Surrogate-model predictions

With estimated HSE06, we obtain for substitutional Nb on the Ga site adjacent to a single Sn atom replacing Ga in wurtzite GaN (remark: shallow levels aren't counted) an energy of the +3/+2 transition above the valence band top of 1.61 eV.
Calculations on the Ni_Ga substitutional defect and the Cu interstitial side by side in zinc-blende GaSb with estimated HSE06 yield a binding energy, neutral complex from neutral partners of 1.12 eV.
Calculations on the Be interstitial in the +2 charge state in BN in F-43m (zinc-blende) with ML-predicted r2SCAN yield a kinetic barrier to long-range diffusion of 1.69 eV.
With surrogate HSE06, we obtain for a complex of a single Sb atom replacing Al and interstitial Li at nearest-neighbour separation in corundum (Al2O3) a fixed-charge binding energy (q = -1) of 1.59 eV.
With estimated HSE06, we obtain for substitutional B on the Al sublattice next to O at a N site in wurtzite AlN a neutral-state association energy of 0.9 eV.
With ML-predicted HSE06, we obtain for potassium at a germanium site paired with phosphorus at an oxygen site in rutile GeO2 in P42/mnm an energy lowering upon pairing, K_Ge(-1) + P_O(+3) → K_Ge–P_O(+2) of 5.5 eV.
With ML-predicted HSE06, we obtain for iron in place of one zirconium atom paired with substitutional lanthanum on the zirconium sublattice in monoclinic ZrO2 an association energy for Fe_Zr(-1) + La_Zr(-1) → Fe_Zr–La_Zr(-2) of 0.1 eV.
With ML-predicted HSE06, we obtain for the nearest-neighbour pair of substitutional Be on the C site and an extra Co atom between lattice sites in C in Fd-3m a E_B (neutral) of 5.86 eV.